Machine-learning estimates, not calculations

Compound  Theory  Remark  Interfacial work of separation [J m-2]
orthorhombic RuB2 (110) grown on orthorhombic SrSn (111)  ML-estimated r2SCAN+rVV10  -  1.95
rhombohedral RbTmS2 (10-11) grown on rhombohedral KLuS2 (10-11)  ML-estimated r2SCAN+rVV10  -  1.16
P63/m Nb3Se4(11-20) on P42/nmc ZrO2(001)  ML-estimated r2SCAN+rVV10  this method failed a lab check: work of separation  0.91
tetragonal CuMnAs (100) grown on tetragonal Mo3B2 (110)  ML-estimated r2SCAN+rVV10  -  3.66
Fm-3m LaSe(100) on P21/m HfTe3(001)  ML-estimated r2SCAN+rVV10  -  1.47
orthorhombic CoGe2 (110) grown on pyrite-type PdAs2 (110)  ML-estimated r2SCAN+rVV10  -  2.46
Re(0001) on HfO2(001) (baddeleyite structure)  ML-estimated r2SCAN+rVV10  this method failed a lab check: a work of adhesion's change between two substrates  1.6
fcc Ni (110) grown on cubic SrF2 (111)  ML-estimated r2SCAN+rVV10  this method failed a lab check: work of separation  0.88
cubic ZrC (100) grown on tetragonal SnO2 (100)  ML-estimated r2SCAN+rVV10  this method failed a lab check: work of separation  1.52
fcc Cu (111) grown on orthorhombic YCuS2 (101)  ML-estimated r2SCAN+rVV10  this method failed a lab check: work of separation  1.32
Fd-3m ZnAl2O4(110) on Cmc21 Sr2Nb2O7(010)  ML-estimated r2SCAN+rVV10  -  1.19
α-MoGe2 (001) grown on trigonal CaCd2Sb2 (0001)  ML-estimated r2SCAN+rVV10  this method failed a lab check: work of separation  1.56